Estimates only: a machine-learned model predicted what each named method would give, and no value below is a calculation or measurement. Some random noise has been added.

With ML-estimated hybrid DFT (HSE06), the binding energy E$_{b}$ (isolated defects minus complex) for neutral defects for the Ga-Ru pair (Ga$_\text{Ge}$–Ru$_\text{Si}$) in zinc-blende Si$_{0.5}$Ge$_{0.5}$ (ordered alloy phase) is about 0.18 eV.
The ML-estimated hybrid DFT (HSE06) number for the stepwise interstitial binding energy of a vacancy decorated with one Bi on adjacent substitutional sites in Ge with an extra Nb atom between lattice sites attached (remark: all defects neutral) is 2.57 eV.
With exchange and correlation described by ML-estimated hybrid DFT (HSE06), the Eb for neutral pair from neutral constituents (energy cost of separating the pair) for an interstitial sulfur atom next to an interstitial titanium atom in α-Ge is 0.9 eV.
We consider Sn on Si's site next to interstitial Nb in zinc-blende SiGe (F-43m, an ordered alloy), for which the ML-estimated hybrid DFT (HSE06) pair binding energy for neutral pair from neutral constituents (positive means attraction) is 0.1 eV.
For the Mo–Al complex (Mo_Ge–Al_i) in diamond-cubic Ge (Fd-3m, no. 227), the ML-estimated hybrid DFT (HSE06) binding energy (energy cost of separating the pair) for neutral pair from neutral constituents is 2.1 eV.
The short answer is that the ML-estimated hybrid DFT (HSE06) binding energy for neutral defects (positive means attraction) for Ga_Ge-W_i in zinc-blende SiGe (F-43m, alloy with ordered site occupancy) is 1.09 eV.
For diamond cubic Si (Fd-3m) containing interstitial Ag attached to the vacancy-centred CV cluster (remark: all defects neutral), the ML-estimated hybrid DFT (HSE06) interstitial trapping energy is 4.9 eV.
With the ML-estimated hybrid DFT (HSE06) functional, the pairing energy for neutral defects (positive means attraction) for an interstitial Ag atom adjacent to Ga at a substitutional site in Ge works out to 1.32 eV.
The predicted pair binding energy (neutral defects, positive = bound) for a vanadium atom occupying a silicon lattice site neighboring a cobalt atom occupying a silicon lattice site in zinc-blende SiGe (ordered arrangement of the alloy atoms), using ML-estimated hybrid DFT (HSE06), is 1.51 eV.
The capture energy (drop in energy on adding one neutral interstitial to the neutral cluster) obtained with ML-estimated hybrid DFT (HSE06) for B at an interstitial site bound to a monovacancy with four C substituted in its first shell in diamond-cubic Ge (Fd-3m) is 3.7 eV.
For reference, the ML-estimated hybrid DFT (HSE06) cumulative binding energy for the Be2S2V cluster in diamond cubic elemental silicon (Fd-3m, No. 227) (remark: all defects neutral) is 8.9 eV.
Property: binding energy of the added interstitial; system: one Cl atom in an interstitial position added to a complex of one vacancy and four Sb on adjoining lattice sites in diamond-cubic Ge (Fd-3m) (remark: all defects neutral); ML-estimated hybrid DFT (HSE06) value: 0.9 eV.
The ML-estimated hybrid DFT (HSE06) binding energy E_b for neutral defects (> 0 is attractive) for Ga on Si's site next to Ni on Si's site in zinc-blende SiGe (F-43m, an ordered alloy) is 0.3 eV.
With the ML-estimated hybrid DFT (HSE06) functional, the sequential binding energy (energy with which the preformed neutral cluster holds one further neutral interstitial) for one Ni atom in an interstitial position held at a complex of one vacancy and three Bi on adjoining lattice sites in α-germanium works out to about 1.20 eV.
Next is a complex of substitutional Ga and substitutional Zn in α-Ge, where ML-estimated hybrid DFT (HSE06) puts the binding energy Eb (positive means attraction) for neutral defects at 0.0 eV.
The predicted capture energy (drop in energy on adding one neutral interstitial to the neutral cluster) for the vacancy-dopant cluster C3V in α-germanium with the Hf_i defect attached, using ML-estimated hybrid DFT (HSE06), is 6.5 eV.
For a system consisting of the Zr_i defect attached to a vacant site bordered by one B in substitutional positions in Ge, the ML-estimated hybrid DFT (HSE06) neutral-interstitial binding energy is 4.2 eV.
